Surrogate-model predictions

{"compound": "polar orthorhombic HfO2", "system": "Cu on Hf's site next to Y on Hf's site", "method": "surrogate HSE06", "remark": "shallow levels aren't counted", "ε(-2/-3) − E_V [eV]": 2.11}